Machine-learning estimates for possibly hypothetical materials:

We ran ML-r²SCAN on Th7Te in Fm-3m and found that its reflectance at the dip is 67.5 %. We ran ML-r²SCAN on AlIr3Mn2 in Cmmm, no. 65 and found that its reflectance at the dip is 49.4 %. We ran ML-r²SCAN on Ir2Ca3Y4 in C2/m, no. 12 and found that its reflectance at the dip is 39.4 %. When NiN in Fmmm is calculated with ML-r2SCAN+rVV10, the reflectance at the dip is 44.6 %. We ran ML-r²SCAN on OCu2Ga in R-3m, no. 166 and found that its reflectance at the dip is 38.2 %. When Sr7ScAs8Rh8 in P2_13, no. 198 is calculated with ML-r2SCAN+rVV10, the reflectance at the dip is 39.3 %. When ZnInTi6 in P-6m2, no. 187 is calculated with ML-r²SCAN, the reflectance at the dip is 50.2 %. When Rh12W3Sc in P4/mmm, no. 123 is calculated with ML-r²SCAN, the reflectance at the dip is 64.4 %.